Estimates, from a fitted model

For each compound: ML-estimated thermal conductivity [W/mK]; ML-estimated Debye temperature Θ_D [K]
GaP0.987N0.013: 46, 442
KAgS: 1.1, 224
CrSiSe$_{3}$: 2.0, 262
Sc$_{5}$(SiP)$_{2}$: 6.0, 494
Ca$_{2}$Zn$_{3}$Br$_{2}$O$_{4}$: 2.5, 290
InP$_{0.9}$Sb$_{0.1}$: 14, 286
NbCu3Se2.07S1.93: 2.9, 266
Y$_{6}$Al$_{2}$Ga$_{2}$O$_{15}$: 4.1, 524
NbAl$_{0.94}$Co$_{0.06}$O$_{4}$: 2.1, 646
BBrF$_{6}$: 1.5, 197
NaAgCl2: 1.0, 209
BaBe$_{2}$P$_{2}$: 4.0, 431
Cd$_{2}$ZnS$_{3}$: 5.6, 249
La4Mg3Ni2C3O17: 2.9, 478
SiS$_{1.8}$Se$_{0.2}$: 3.7, 229
Ba$_{1.19}$La$_{0.001}$F$_{1.81}$ (Fm$\bar{3}$m, no. 225): 13, 237
As3SeO6F5: 1.7, 246
Zn0.1Ga1.9O3: 9, 551
Hf$_{0.8}$Pr$_{0.2}$O$_{1.9}$: 2.1, 438
CsLi2I3: 0.58, 144
In2S0.01Te0.99Se2: 1.0, 157
TiSi0.2955B1.6745: 44, 982
Tb$_{2}$BS: 15, 335
Eu$_{3}$Ti$_{3}$Ag$_{3}$As$_{3}$P$_{4}$: 1.6, 248